1. orthorhombic BaAl2Te4 (#59): ML-r2SCAN effective mass (holes) 0.72 m_0
2. aluminum antimonide (100)/zinc oxide (10-10) stack: ML-r²SCAN+rVV10 with HSE06 band edges valence-band offset (AlSb minus ZnO) 2.50 eV
3. amorphous Se-Ge-Ga (27 at.% Ge and 6 at.% Ga, balance Se): ML-r²SCAN+rVV10 (remark: a learned potential made the glass) density ρ 4.22 g/cm^3
4. amorphous Si69W31 oxide: ML-r²SCAN+rVV10 (remark: a learned potential made the glass) E-modulus 48.6 GPa
5. monoclinic Ca4LaSi2SnO12 (#8): ML-r²SCAN0 formation enthalpy -3.09 eV/atom
6. cubic Ni2O(PO3)2 (#205): ML-HSE06 estimated band gap 5.29 eV
7. (100) tetragonal Ca3NiAg4 surface (#141): ML-RPBE ΔE_H (RPBE) -0.38 eV
8. largely disordered Al3Hf deposited on a-Al2O3: ML-r2SCAN (remark: a learned potential made the glass) rigid work of separation 1.96 J m-2
9. tetragonal Zr2Ni2AlSb (#122), pair of Zr_Sb and Sb_Zr antisite defects, charge: 0: ML-r²SCAN+rVV10 E_f (close antisite pair) 3.56 eV
10. magnesium silicon nitride (010)/silver gallium telluride (110) stack: ML-r²SCAN+rVV10 with HSE06 band edges valence-band offset (MgSiN2 minus AgGaTe2) -1.85 eV
11. (001) orthorhombic MnNi5Pt6 surface (#71): ML-RPBE adsorption energy of CO calculated with the RPBE functional -1.39 eV
12. YGa7Se20 (Cm): ML-r2SCAN (remark: without LO-TO splitting) highest-frequency Γ mode without LO–TO splitting 311 cm-1
13. MnSiO3 (C2/c), at 300 K: ML-r²SCAN+U lattice contribution to thermal conductivity in the isotopically pure limit 3.5 W/m·K
14. monoclinic Ag2SiSe3 (#14), N_Se center: ML-HSE06 (remark: further charges may be stable) acceptor ionization energy (0/-) 0.10 eV
15. a-Ti0.6Pr0.4O1.8/4H-SiC: ML-r²SCAN with hybrid band edges (remark: a learned potential made the glass; this method failed a lab check; 4f levels left out) conduction band offset (Ti0.6Pr0.4O1.8 minus 4H-SiC) -0.17 eV
16. silicon/Ge0.53125Si0.46875 heterojunction, coherently strained to (110)-oriented Ge: ML-HSE06 + SOC (remark: this method failed a lab check) conduction-band offset (Si0.46875Ge0.53125 minus Si) 0.32 eV